Estimated by a model fitted to DFT

Li2Se(111) (Fm-3m)/Bi2Te2S(0001) (R-3m) / surrogate r2SCAN+rVV10 / work per unit area to separate the interface into two free surfaces: 0.35 J/m²
HoTe(100) (Fm-3m)/Ba2ZnN2(001) (I4/mmm) / surrogate r2SCAN+rVV10 (remark: this method failed a lab check: work of separation) / work per unit area to separate the interface into two free surfaces: 1.28 J/m²
Pnma ZrPtGe(001) on I41/amd Mo2N(100) / surrogate r2SCAN+rVV10 / work per unit area to separate the interface into two free surfaces: 3.32 J/m²
YAg(110) (Pm-3m)/Nb5Ge3(110) (I4/mcm) / surrogate r2SCAN+rVV10 / work per unit area to separate the interface into two free surfaces: 2.84 J/m²